ML-DFT-r2SCAN predicts that the (11-3) surface of Mg2Ni2Al (C2/c) has a work function of 4.08 eV.
an ML model of a dielectric-dependent hybrid+SOC gives a NaNbO₃/BiGa₀.₂₅Al₀.₇₅O₃ heterostructure, pseudomorphic on SrTiO₃(001) (remark: this method failed a lab check) a barrier height for holes going from NaNbO₃ to BiAl₀.₇₅Ga₀.₂₅O₃ of -0.81 eV.
ML-r2SCAN+rVV10 gives Rb₂Cs₂CdAs₂ (R3̄m) a hole mass of 1.58 m₀.
ML-DFT-r2SCAN predicts that F and Sr on each other's sites in SrCa3F8 (Pm-3m) (charge: 0) has a defect formation energy E_form of a closely spaced antisite pair of 5.61 eV.
ML-DFT-HSE06 predicts that a strontium-for-vanadium substitution (Sr(V)) in Ag₃VTe₃S (P1̄) (remark: further charges may be stable) has an acceptor ionization energy (0/-1) of 0.19 eV.
ML-r2SCAN, quasi-harmonic to first order gives LiB₂O₂N (I4̄m2) a direction-averaged linear expansion coefficient αL(300 K) computed with the r2SCAN functional of 6.0 ppm/K.
ML-r2SCAN+rVV10 gives bilayer GaGeSe (remark: this method failed a lab check) an ideal work of separation of 0.251 J/m^2.
ML-r2SCAN+rVV10 predicts that trigonal TiTe₂ (0001) on an orthorhombic Si₂N₂O (110) substrate (remark: this method failed a lab check) has a work of separation W_sep of 0.38 J/m^2.
ML-r2SCAN+rVV10 with HSE06 band edges predicts that MAX-phase Ti₂GaN (0001) deposited on hexagonal Si₃N₄ (0001) (remark: this method failed a lab check) has a φBn of 3.57 eV.
ML-r2SCAN+D3 predicts that amorphous Ge64Ga14Se22 (remark: a learned potential made the glass) has an estimated Eg excluding tail states of 1.41 eV.
ML-DFT-r2SCAN gives an amorphous SiO₂/HfO₂ gate stack with 75% Rb–25% Sn oxide dipole layer (remark: a learned potential made the glass; this method failed a lab check; the HfO2 is largely crystalline) a Vt shift of -1.622 V.
ML-r2SCAN+rVV10 gives bilayer Nb₂Te (remark: this method failed a lab check) an ideal work of separation of 0.520 J/m^2.
ML-DFT-r2SCAN gives crystalline VW on a-ZrO₂, interfacial oxygen 4.5 nm⁻² (remark: a learned potential made the glass; this method failed a lab check) an effective work function (EWF) of 4.01 eV.
ML-DFT-r2SCAN gives a neutral indium-site vacancy (V(In)) in In₃YO₆ (R3̄) (at the In-rich extreme) an energy of formation of 8.76 eV.
ML-r2SCAN+rVV10 predicts that HoAgS₂ (R3̄m) has an electron band mass of 0.67 m₀.
ML-DFT-r2SCAN predicts that KGaO2 (Pna21) (remark: without LO-TO splitting) has an ω_max(Γ) of 773 cm-1.
ML-DFT-r2SCAN gives Cs2RbSiF7 (Cmmm) (at 300 K) an isotopically pure lattice thermal conductivity of 0.79 W m⁻¹ K⁻¹.
ML-DFT-HSE06 predicts that interstitial H in Li2EuGeSeS3 (Cm) (remark: further charges may be stable) has a (+1/0) donor level above the valence band of 1.07 eV.
ML-r2SCAN+rVV10 predicts that SrGa₂GeTe₆ (P1) has an electron band mass of 0.70 m₀.
ML-DFT-r2SCAN predicts that BaMg₄Al₄Ag₂Pd₆ (R3̄m) has a formation energy from the elements of -0.61 eV atom⁻¹.
ML-r2SCAN+rVV10 with HSE06 band edges predicts that MoSi₂ (110)/monolayer SnS₂ (remark: this method failed a lab check) has a φBn of 0.32 eV.
ML-DFT-r2SCAN gives a Mn₂IrAl(100) slab (P1) a work function of 4.34 eV.
ML-r2SCAN+rVV10 gives TiTe₂/monolayer Bi₂Te₃ an unrelaxed W_sep of 0.25 J/m^2.
ML-DFT-r2SCAN predicts that Y₃Co₄ (C2/m) has a formation energy from the elements of -0.05 eV atom⁻¹.